Surrogate-model predictions for real and hypothetical materials (not simulated directly).

[ML-r2SCAN] CaIrIn (Pnma): formation energy per atom = -0.5 eV per atom
[ML-r2SCAN+rVV10 with HSE06 band edges] Pnma LaGaO3(100) on Fm-3m PbSe(110): band offset VBM(LaGaO3) − VBM(PbSe) = -3.0 eV
[ML-PBEsol] (100) orthorhombic RuRh4La surface (Cmmm, No. 65): work function = 4.2 eV
[ML-r2SCAN] tetragonal strontium disulfide (SrS2) (I4/mcm, No. 140), (100) slab: surface formation energy = 0.6 J m⁻²
[ML-r2SCAN+rVV10 with HSE06 band edges] tetragonal SrMoO4 (001)/monoclinic Ta2O5 (100) heterojunction: band offset VBM(SrMoO4) − VBM(Ta2O5) = -0.6 eV
[ML-r2SCAN] tetragonal elemental tin (Sn) (I41/amd, No. 141), dilute Cu solute: heat of solution ΔH_sol from the pure element = 0.7 eV
[ML-r2SCAN] tetragonal ZnNi2Pd2 (P4/mbm, No. 127): formation energy per atom = -0.1 eV per atom
[ML-r2SCAN] Mg3Fe3SiGe2 (R-3) (remark: without LO-TO splitting): highest Γ-point phonon frequency = 361 cm^-1